Machine-learning estimates for materials that may not exist (not calculations)

The (001) surface plane of NiAlLuO4 (No. 74) (from the bulk band edges) was studied in ML-HSE06, where its IP equals 7.27 eV. Ta(110) [Im-3m]/ZnGa2O4(100) [Fd-3m] was studied in ML-r2SCAN+rVV10 (remark: this method failed a lab check), where its ideal work of separation (W_sep) equals 3.58 J/m². the interface between Ta2Ge2O7 and Si was studied in ML-r2SCAN with hybrid band edges (remark: a learned potential made the glass; this method failed a lab check), where its electron injection barrier equals 0.92 eV. Sc3Ni2CO9 (No. 46) was studied in ML-r2SCAN+U, where its effective mass of electrons equals 4.0 m₀. Within ML-r2SCAN, Zr2Se3 (No. 10) is found to have a shear elastic modulus of 41.6 GPa. Within ML-r2SCAN+rVV10, Si0.53Al0.4Ba0.07O1.39N0.23 glass (remark: a learned potential made the glass) is found to have an elastic modulus of 100 GPa. Fluorine substituting for oxygen in Sr3Ta6Si4O26 (No. 189) was studied in ML-r2SCAN with HSE06 band edges (remark: further charges may be stable), where its (+1/0) level relative to the valence band maximum equals 4.67 eV. MgGa2TiO6 (No. 148) was studied in ML-HSE06, where its predicted electronic band gap equals 4.83 eV. amorphous Ge19Sn18Se63 was studied in ML-r2SCAN+rVV10 (remark: a learned potential made the glass), where its ρ equals 4.73 g/cm³. Within ML-HSEsol, Ba2Sb2S5 (P21) is found to have a predicted electronic band gap of 2.08 eV. Hf5PN6 (No. 12) was studied in ML-r2SCAN, where its predicted electronic band gap equals 0.00 eV. Within ML-HSE06, Cs4SrMg3F12 (R-3m) is found to have a predicted electronic band gap of 8.99 eV. Within ML-r2SCAN with HSE06 band edges, TaPt2 on β-Ga2O3(100) (remark: this method failed a lab check) is found to have a ΦBn of 0.56 eV. TaNbPd2Se3S3 (No. 5) was studied in ML-r2SCAN+rVV10, where its predicted electronic band gap equals 0.12 eV. Within ML-r2SCAN+rVV10 with HSE06 band edges, Al(001) on WO3(001) (monoclinic tungsten trioxide structure) is found to have a ΦBn of -0.01 eV. Within ML-r2SCAN, the (110) surface plane of Tb4C2N (No. 12) is found to have a vacuum work function of 2.70 eV. A neutral zirconium vacancy defect in Zr5Pt3 (No. 193) (Zr-rich) was studied in ML-r2SCAN, where its formation enthalpy equals 1.96 eV. Within ML-r2SCAN+rVV10, a CuZn(110) coating on Sc2Si2O7(110) (remark: this method failed a lab check) is found to have a separation work of 0.61 J/m². Within ML-r2SCAN, NaMo3N4 (No. 164) is found to have an E_f of -0.57 eV/atom. the In0.3125Al0.6875As0.25P0.75–GaSb0.1875As0.8125 heterointerface, (001) orientation, at the in-plane lattice constant of Ge was studied in ML-HSE06 + SOC (remark: this method failed a lab check), where its conduction-band offset (second layer minus the first layer) equals -0.05 eV. Y3Al3Ir2N8 (Pccn) was studied in ML-r2SCAN, where its K0 equals 196 GPa. Silicon vacancy (Va_Si) diffusion in vanadium disilicide (VSi2) (No. 204) (path: the easiest) was studied in ML-r2SCAN on a learned potential's paths, where its migration energy equals 0.43 eV. Within ML-r2SCAN, Pd4Ag3Hg (No. 12) is found to have a room-temperature resistivity of 3.68 μΩ·cm. the LaScO3–LaSc0.25Ga0.75O3 heterointerface, (001) orientation, at the in-plane lattice constant of LSAT was studied in an ML model of a dielectric-dependent hybrid + SOC (remark: this method failed a lab check), where its valence-band offset (first layer minus the second layer) equals 0.17 eV.